ML-r2SCAN with HSE06 band edges gives Ga on Sc's site in Y3ScO6 (Cmc21) (remark: further charges may be stable) a transition level ε(0/-) measured from the VBM of 4.69 eV.
ML-HSE06 gives N at the O position (NO) in MgHf2O5 (Cmcm, no. 63) (remark: further charges may be stable) a transition level ε(0/-) measured from the VBM of 2.15 eV.